# Predictions of a model fitted to DFT for possibly hypothetical materials (not calculations)

ML-r²SCAN+rVV10 gives SmKS2 (P2_12_12_1) (remark: 4f levels left out) an estimated bandgap energy of 2.62 eV.
ML-r²SCAN+D3 predicts that amorphous Si57Te43 (remark: a learned potential made the glass) has an estimated energy gap excluding band tails of 1.31 eV.
ML-r²SCAN+rVV10 with HSE06 band edges gives a hexagonal cadmium sulfide (10-10)/cubic gallium phosphide (100) junction a valence-band edge of CdS above that of GaP of -0.86 eV.
ML-r²SCAN predicts that CuPd4 (Immm) has a ΔEf of -0.03 eV per atom.
ML-r²SCAN+rVV10 predicts that InSmSrS4 (Pnma) (T/K = 300) has a lattice thermal conductivity without isotope scattering of 2.33 W/mK.
ML-r²SCAN+rVV10 with HSE06 band edges predicts that a tetragonal Ba2ZrO4(110)/cubic calcium oxide (100) junction has a valence-band edge of Ba2ZrO4 above that of CaO of -0.31 eV.
ML-r²SCAN predicts that a neutral N vacancy defect in C4H14Br2N2 (P2_1/c) (N-rich) has an E_f of 2.58 eV.
ML-r²SCAN+rVV10 gives Bi(0001) on N-ended Ta2N(11−21) (ε-Fe2N structure) (remark: this method failed a lab check) an ideal work of separation of 0.67 J m⁻².
ML-r²SCAN predicts that V3TiGe2C2 (P3m1) has an electron-phonon resistivity at 300 K of 28.5 uOhm cm.
ML-r²SCAN predicts that the Ti(Ta) alloy at 600 K has a free energy of grain boundary segregation of -0.21 eV.
ML-r²SCAN gives Mg3Ba2GeP4 (P4_2mc) an average electron effective mass of 0.42 m0.
ML-r²SCAN predicts that a (1 1 1) slab of In3Mn2ScSb2O14 (P4mm) has a valence band maximum below the vacuum level of 5.87 eV.
ML-r²SCAN+rVV10 gives a (1 0 1) slab of Am5Se5O2 (C2/m) a surface energy γ of 0.78 J m⁻².
an ML model of the study of a defect (r²SCAN+rVV10, against HSE06's band edges) predicts that interstitial Ag in Cu2InBTe4 (I-4) (remark: further charges may be stable) has a defect formation enthalpy at mid-gap EF under the growth conditions most favourable to the defect of 1.83 eV.
ML-r²SCAN gives Fe-Al-Si glass (28 at.% Al and 14 at.% Si, balance Fe) (remark: a learned potential made the glass; the modulus is about 15% above a fully relaxed glass's) an elastic modulus (E) of 148 GPa.
ML-HSE06 + SOC gives ZnSe0.0625Te0.9375/Al0.625Ga0.375Sb on In0.5625Ga0.4375As(001) (remark: this method failed a lab check) a conduction-band edge of Al0.625Ga0.375Sb above that of ZnSe0.0625Te0.9375 of -0.30 eV.
ML-r²SCAN+rVV10 predicts that amorphous niobium aluminum titanium oxide (Nb0.55Al0.34Ti0.11O2.105) (remark: a learned potential made the glass) has a gravimetric density of 4.07 g/cm^3.
an ML model of a learned potential predicts that amorphous Si-S-Ga-Sb (25 at.% S, 22 at.% Ga and 6 at.% Sb, balance Si) has a specific mass of 3.60 g/cm^3.
ML-r²SCAN with HSE06 band edges predicts that interstitial H in Cu2CdGeSe4 (I-42m) (remark: further charges may be stable) has a charge-state transition level (+/0) referenced to the VBM of 0.83 eV.
ML-r²SCAN+rVV10 predicts that amorphous Nb62Ti38 oxide (remark: a learned potential made the glass) has an elastic modulus (E) of 84 GPa.
ML-r²SCAN+rVV10 gives two-layer TcAs2 (remark: this method failed a lab check) a W_sep of 0.438 J m⁻².
ML-HSE predicts that C4H10N8O6Sr (P-1) has a high-frequency dielectric constant of 2.76.
ML-RPBE predicts that the (110) surface of Ca2Sc2TiIr2Se10 (C2/c) has a DFT (RPBE) adsorption energy for N* of 0.98 eV.
ML-r²SCAN gives Zn2Ru4W7 (R-3m) a ΔEf of 0.04 eV per atom.